junction between InGaAs (In fraction 0.3125) and In₀.₆₈₇₅Ga₀.₃₁₂₅As₀.₁₂₅P₀.₈₇₅ on a (001) In₀.₂₅Ga₀.₇₅As substrate
functional: ML-HSE06 + SOC
remark: this method failed a lab check
CBM of In₀.₆₈₇₅Ga₀.₃₁₂₅As₀.₁₂₅P₀.₈₇₅ relative to In₀.₃₁₂₅Ga₀.₆₈₇₅As: 0.3 eV

a-ZrHfLaOxNy (Zr:Hf:La = 48:27:25, O:N = 85:15)
functional: ML-r2SCAN+rVV10
remark: a learned potential made the glass
mass density: 6.8 g/cm3

MoP (10-11) contact to RbCl (100)
functional: ML-r2SCAN+rVV10 with HSE06 band edges
remark: this method failed a lab check
electron Schottky barrier: 1.8 eV

amorphous Mo-Ti-B (26 at.% Ti and 17 at.% B, balance Mo)
functional: ML-DFT-r2SCAN
remark: a learned potential made the glass
formation energy: 0.0 eV atom⁻¹

Ba₅(BO₃)₃Cl [C222₁]
functional: ML-DFT-r2SCAN
hole mass: 4 m_0

AlZr₈ [Cmcm]
functional: ML-DFT-PBEsol
bulk modulus: 99 GPa

NaMg3Nb3NiO12 [P321]
functional: ML-DFT-r2SCAN
static relative permittivity: 18

Cs9Ga2Sb3Se3S9 [P21], (10-3) surface, from the bulk band edges
functional: ML-DFT-HSE06
ionisation energy: 4.4 eV

Cs₂Rb₄Re₃Br₁₈ [Cmce]
functional: ML-DFT-HSE06
high-frequency dielectric constant: 3.5

Pb(001) on Li2SiO3(100) (lithium metasilicate structure)
functional: ML-r2SCAN+rVV10 with HSE06 band edges
electron Schottky barrier: 3.7 eV

BeGaAlGeP₄ [I-4]
functional: ML-r2SCAN, quasi-harmonic to first order
r²SCAN orientation-averaged coefficient of linear thermal expansion at 300 K: 5 ppm/°C

Lu₆Sc₆SiGe [Cmcm]
functional: ML-DFT-r2SCAN
formation energy per atom: -0.3 eV atom⁻¹